Neural-network predictions

With ML-DFT (r2SCAN), we obtain for orthorhombic Dy5NiTe2Pd (Cmcm) a wavelength at the reflectance minimum of 464 nm.